Rough figures, taken from calculations and perturbed at random.

Q: What is the approximate r2SCAN meta-GGA upper bound to the energy barrier for 2D migration in the (1 0 0) plane for diffusion of the Y_Al-V_Al complex in aluminum oxide Al2O3 (C2/m, θ-phase, q = -3)? A: about 3.3 eV.
At the approximate HSE06 hybrid DFT level, the interface segregation energy E_seg with respect to bulk Ge for an interfacial B_Ge or B_Si defect in the Ge/Si(001) heterostructure (1.69 x 10^14 cm^-2) is 0.1 eV.
Here the E_bind (Si_B[1+] + H_i[1-] → (Si_B–H_i)[0], energy cost of separating the pair) for silicon substituting for boron neighboring hydrogen at an interstitial site in hexagonal BN is given by approximate r2SCAN meta-GGA as about 3.10 eV.
The short answer is that the approximate r2SCAN+rVV10 with HSE06 band edges VBO (CdTe − Ba2ZrO4) for CdTe (100) [F-43m] on a Ba2ZrO4 (001) [I4/mmm] substrate is about 2.27 eV.
Using approximate r2SCAN meta-GGA, we find that the E_bind (V_Hf[2-] + H_i[1+] → (V_Hf–H_i)[1-], energy cost of separating the pair) for a vacancy of Hf next to interstitial H in HfSiO4 (I41/amd) is about 2.8 eV.
